Estimated by a model fitted to DFT

Within surrogate r2SCAN, F-site Cl with an adjacent F vacancy [+3] in fluorite CaF2 is found to have a migration enthalpy of 1.81 eV. Interstitial F diffusion in InGaAs2 in P-4m2 (ordered zinc-blende, charge +1) was studied in estimated HSE06, where its activation energy for migration equals 1.49 eV. Y interstitial carrying total charge +3 in ZrO2 (tetragonal) was studied in ML-predicted HSE06, where its energy barrier for diffusion (excluding formation) equals 2.39 eV. The -2 state of Ge on the Zn site paired with a Zn vacancy in zinc-blende ZnTe was studied in ML-estimated r2SCAN, where its activation energy for migration equals 1.55 eV. Within ML-r2SCAN, substitutional Cd on the Ni sublattice diffusing with a Ni vacancy in NiSi2 in Fm-3m (fluorite-type) is found to have an activation energy for migration of 3.46 eV. Within ML-r2SCAN, Al on interstitial sites carrying total charge -1 in MgO (rock-salt) is found to have an activation energy for migration of 1.2 eV. Within ML-predicted HSE06, the +5 state of the interstitial Bi atom in rhombohedral LaAlO3 is found to have a migration barrier of 2.74 eV. Within estimated r2SCAN, Co on interstitial sites in the +1 charge state in Cu2O (cuprite) is found to have a hopping barrier for long-range diffusion of 0.67 eV.